Ca3BiN (Pm-3m), calcium vacancy hopping, ion charge: 2, path: the easiest by ML-r2SCAN on a learned potential's paths → migration barrier 0.93 eV
Sc2Hf2N3 (C2/m), migration of the nitrogen interstitial, path: the easiest by ML-r2SCAN on a learned potential's paths → migration barrier 1.51 eV
MoC2 (I4/mmm), migration of the carbon interstitial, path: the easiest by ML-r2SCAN on a learned potential's paths → migration barrier 0.61 eV
ZnCN2 (I-42d), migration of the zinc interstitial, ion charge: 2, path: the easiest by ML-HSE06 on a learned potential's paths → migration barrier 0.15 eV
Rh2Pt2Al (C2/c), rhodium vacancy hopping, path: the easiest by ML-r2SCAN on a learned potential's paths → migration barrier 1.72 eV
Bi4Te5Se (P2/m), Bi migration by the vacancy mechanism, charge: 3, path: the easiest by ML-HSE06 on a learned potential's paths → migration barrier 1.33 eV
Sc6MoO12 (R-3), oxygen vacancy hopping, ion charge: -2, path: the easiest by ML-HSE06 on a learned potential's paths → migration barrier 0.94 eV
Sr2Ag2SeTeF2 (P4mm), silver vacancy hopping, ion charge: 1, path: the easiest by ML-r2SCAN on a learned potential's paths → migration barrier 0.05 eV
CdGa2TeAs4 (I-42m), cadmium vacancy hopping, ion charge: 2, path: the easiest by ML-r2SCAN+rVV10 on a learned potential's paths → migration barrier 1.49 eV
Sr3In2As4 (C2/c), strontium vacancy hopping, ion charge: 2, path: the easiest by ML-HSE06 on a learned potential's paths → migration barrier 0.91 eV
Ca3CdO4 (P-3m1), O migration by the vacancy mechanism, charge: -2, path: the easiest by ML-r2SCAN on a learned potential's paths → migration barrier 1.14 eV
Sr2PdZrO6 (P21/c), strontium vacancy hopping, ion charge: 2, path: the easiest by ML-r2SCAN on a learned potential's paths → migration barrier 3.29 eV
MgGaSn4 (P21/c), tin vacancy hopping, path: the easiest by ML-r2SCAN on a learned potential's paths → migration barrier 0.28 eV
Cs3PS4 (P-43n), cesium vacancy hopping, ion charge: 1, path: the easiest by ML-HSE06 on a learned potential's paths → migration barrier 0.33 eV
Tl2Ag2TiS4 (P42/mcm), migration of the thallium interstitial, ion charge: 2, path: the easiest by ML-HSE06 on a learned potential's paths → migration barrier 0.19 eV
Sr2MnSbO6 (P21/m), Sr migration by the vacancy mechanism, charge: 2, path: the easiest by ML-HSE06 on a learned potential's paths → migration barrier 2.83 eV